Estimates for ideal, clean interfaces

ML-r²SCAN+rVV10 run on Pd4Se (001)/Ni3Sn4 (100) interface finished: ideal work of separation = 3.62 J/m2